These calculated values have been blurred a little, so none is exact

Within approximate HSE06, Al on Si's site next to a vacancy of Si in 4H-SiC (remark: Al_Si–v_Si(-4) may not be converged; Al_Si–v_Si can rearrange into a lower defect) is found to have a thermodynamic charge transition level (-3/-4) from the valence band of 3.05 eV. Within approximate HSE06, substitutional F on the O sublattice next to N on the O site in alpha-quartz SiO2 (remark: F_O–N_O(0) has rearranged away from the named sites) is found to have a ε(0/-2) referenced to the valence band edge of 7.24 eV. Within approximate HSE06, F on O's site next to Y on Zr's site in zircon, ZrSiO4 is found to have an energy of the +1/0 transition above the valence band top of -0.22 eV. S on the O sublattice next to C at a site normally held by O in β-Ga2O3 was studied in approximate HSE06, where its (+2/0) level measured from the valence band maximum equals 1.75 eV. Within approximate HSE06, a complex of substitutional N on the Te sublattice and N on the Te site in zinc-blende ZnTe (remark: the host may rearrange around N_Te–N_Te(+2)) is found to have a thermodynamic +2/-2 level above the valence band of 0.46 eV. Within approximate HSE06, the N-on-O substitution paired with a single Y atom replacing Hf at nearest-neighbour distance in HfZrO4 (space group Pc) (an ordered alloy) (remark: the host may rearrange around N_O–Y_Hf(+4); N_O–Y_Hf(+4) may not be converged) is found to have a ε(+4/+3) − E_V of 1.1 eV. The Cu_i defect directly beside one C atom in place of a host O atom in alpha-Al2O3 (space group R-3c) was studied in approximate HSE06 (remark: the host may rearrange around C_O–Cu_i(+3); a level of C_O–Cu_i may be missing), where its E(+3/+1) − E_VBM equals 2.87 eV. The Al_Si-N_O complex in hafnon (HfSiO4) was studied in approximate HSE06 (remark: Al_Si–N_O(+6) has rearranged away from the named sites; Al_Si–N_O(+6) may not be converged; Al_Si–N_O(+4) has rearranged away from the named sites), where its transition level above valence band (+6/+4) equals 0.93 eV. Within approximate HSE06, a nearest-neighbor pair of Si substituting for La and substitutional F on the O sublattice in hexagonal La2O3 (space group P-3m1) (remark: some electrons of F_O–Si_La(-5) may be the host's own; F_O–Si_La(-5) may not be converged; the host may rearrange around F_O–Si_La(-5)) is found to have a ε(0/-5) above the valence band maximum of 4.97 eV. C substituting for Ga immediately neighbouring C substituting for Ga in wurtzite GaN was studied in approximate HSE06, where its +2/+1 level, VBM-referenced equals 2.25 eV. A complex of a single Y atom replacing Ca and the Na-on-Ca substitution at nearest-neighbour separation in alpha-CaF2 was studied in approximate HSE06 (remark: the host may rearrange around Na_Ca–Y_Ca(-2)), where its transition level for 0/-2 relative to the VBM equals 9.56 eV. One Nb atom in place of a host Zr atom directly beside a single O vacancy in monoclinic ZrO2 (space group P21/c) was studied in approximate HSE06, where its -1/-2 level relative to the VBM equals 5.11 eV. The first-neighbour pair formed by one F atom in an interstitial position and a single Sc atom replacing Hf in monoclinic HfO2 was studied in approximate HSE06 (remark: the host may rearrange around Sc_Hf–F_i(-1); Sc_Hf–F_i can rearrange into a lower defect), where its ε(-1/-2) − E_V equals 1.84 eV. One S atom in place of a host Ge atom directly beside the C-on-Ge substitution in diamond-cubic Ge (space group Fd-3m) was studied in approximate HSE06, where its +1/0 level relative to the VBM equals -0.1 eV. Within approximate HSE06, P occupying one Si site paired with one Ti atom in place of a host Si atom at nearest-neighbour distance in β-Si3N4 is found to have a thermodynamic charge transition level (+1/0) from the valence band of 2.67 eV. Al on Ge's site next to interstitial H in quartz-type GeO2 was studied in approximate HSE06, where its position of the +1/0 level above the VBM equals 0.97 eV.